Compound  Symmetry  Functional  Largest sphere-integrated spin magnetisation [μB]
Cr2 Ir1 Rh1  Immm  ML-r2SCAN  2.66
Ni1 Sb3 Sc2  P42/nnm  ML-r2SCAN  0.45
Ce3La6Sb5  Pmmn  ML-r2SCAN  0.98
As4 Fe2 V1  Cm  ML-r2SCAN+rVV10  2.03
Al2 Co3 S2  R-3m  ML-r2SCAN  0.70
PaLaRu2Ge4  P1  ML-r2SCAN  0.59
Mn1 Se5 Sr2 Y1  Cmc21  ML-r2SCAN  3.82
K3VBr6  R-3c  ML-r2SCAN+U+rVV10  1.86
Co3 Ir3 Nb2  Pmmm  ML-r2SCAN  1.38
Fe1 Rh1 Ru2  P4/mmm  ML-r2SCAN  3.11
La2 Mn1 Ni3 P4  P-4m2  ML-r2SCAN  3.56
Cu9 La1 Na3 O14 Tl1  Fm-3m  ML-r2SCAN+U  0.61
Ba1 O8 V2 Zr1  C2/m  ML-r2SCAN  0.80
Ir2 Ta2 W1  I4/mmm  ML-r2SCAN  0.38
Al1 Mo1 O6 V1  P42nm  ML-r2SCAN+U  0.78
CuBr2  C2/m  ML-r2SCAN+U+rVV10  0.55
F5 Fe1 Li2  C2/m  ML-r2SCAN+U  4.08
Mg14Zn9Ga21Co25  Pmmm  ML-r2SCAN  1.31
F8 Fe8 H10 Mn3 O10  P21/c  ML-r2SCAN+rVV10  3.93
CoFe7Al4  Imm2  ML-r2SCAN  2.78
Cr1 O6 Pt2 Ti1  C2  ML-r2SCAN+U  2.37
Pd3Cu2  R-3m  ML-r2SCAN  0.31
B44 Co18 Mg7 Ta1  P-3m1  ML-r2SCAN  0.63
Ba1 La1 Nb1 Ni1 O6  P1  ML-r2SCAN+U  1.72
Ca6 Cr1 Ga1 N7  Pnma  ML-r2SCAN  0.89
NaNiAsS4  Pna21  ML-r2SCAN+U  1.24
Mg2 O47 Ru24 Y2  Cm  ML-r2SCAN+U  1.00
Bi1 Mn3  Pmm2  ML-r2SCAN  3.98
Ca1 Ir1 O6 Os1  P312  ML-r2SCAN  0.80
Au1 Co6 Ir4  P-6m2  ML-r2SCAN  2.09
K2FeCl5  Pnma  ML-r2SCAN+U  4.05
Mn2 O12 S3  R-3  ML-r2SCAN+U  3.87